Estimated by a model fitted to DFT

surrogate r2SCAN+rVV10 predicts that GaP(111)B covered by RbLaS2(0001) has a work of separation of 0.56 J m-2.
surrogate r2SCAN+rVV10 gives KO(110) covered by Ni(110) (remark: this method failed a lab check: work of separation) a work of separation of 1.22 J m-2.
surrogate r2SCAN+rVV10 predicts that PtP2(100) covered by MgGeAs2(100) has a work of separation of 1.5 J m-2.
surrogate r2SCAN+rVV10 gives TaP(101) covered by V3B4(001) a work of separation of 4.19 J m-2.
surrogate r2SCAN+rVV10 predicts that CdCl2(0001) covered by Ti(10-11) (remark: this method failed a lab check: work of separation) has a work of separation of 1.99 J m-2.
surrogate r2SCAN+rVV10 gives InSb(110) covered by LaH2(110) (remark: this method failed a lab check: work of separation) a work of separation of 1.05 J m-2.
surrogate r2SCAN+rVV10 gives ScNiBi(110) covered by PtGe2(101) (remark: this method failed a lab check: work of separation) a work of separation of 1.93 J m-2.
surrogate r2SCAN+rVV10 gives LiZnP(110) covered by Y2Ti2O7(110) a work of separation of 0.66 J m-2.
surrogate r2SCAN+rVV10 gives Fm-3m Ac(111) on Pm-3m Sr3SnO(110) a work of separation of 0.82 J m-2.
surrogate r2SCAN+rVV10 gives CaZnF4(101) covered by Si(111) a work of separation of 1.66 J m-2.
surrogate r2SCAN+rVV10 gives Ba3P2O8(0001) covered by Ni3S2(10-11) (remark: this method failed a lab check: work of separation) a work of separation of 0.37 J m-2.
surrogate r2SCAN+rVV10 predicts that I41/amd Sn(101) on Fm-3m Co2MnSi(111) has a work of separation of 3.25 J m-2.
surrogate r2SCAN+rVV10 gives ZrH2(101) covered by MnPt(001) a work of separation of 2.75 J m-2.
surrogate r2SCAN+rVV10 gives Fm-3m Cs2PtCl6(100) on I4/mmm Sr4As2O(001) a work of separation of 0.25 J m-2.
surrogate r2SCAN+rVV10 predicts that LuPd(100) covered by bcc W(100) has a work of separation of 3.89 J m-2.
surrogate r2SCAN+rVV10 predicts that GaAs(100) covered by SrSnO3(010) has a work of separation of 1.53 J m-2.
surrogate r2SCAN+rVV10 gives P-3m1 TiTe2(0001) on I-4 Ti3Ge(110) a work of separation of 1.36 J m-2.
surrogate r2SCAN+rVV10 gives SrCl2(110) covered by Pt2Si(101) (remark: this method failed a lab check: work of separation) a work of separation of 0.65 J m-2.
surrogate r2SCAN+rVV10 predicts that I41/amd Sn(100) on I-42d AgAlSe2(101) (remark: this method failed a lab check: work of separation) has a work of separation of 0.66 J m-2.
surrogate r2SCAN+rVV10 predicts that Sc(0001) on YTaO4(010) (remark: this method failed a lab check: a work of adhesion's change between two substrates) has a work of separation of 1.7 J m-2.
surrogate r2SCAN+rVV10 gives AgCu2PS4(010) covered by Zr2N2S(0001) a work of separation of 1.03 J m-2.
surrogate r2SCAN+rVV10 predicts that monoclinic Ga2O3(100) covered by RbAu(110) has a work of separation of 0.69 J m-2.
surrogate r2SCAN+rVV10 predicts that Pm-3m RuAl(110) on P-3m1 BaMg2Sb2(0001) (remark: this method failed a lab check: work of separation) has a work of separation of 1.95 J m-2.
surrogate r2SCAN+rVV10 predicts that P-3m1 PtTe2(0001) on Fm-3m Ac(111) has a work of separation of 1.98 J m-2.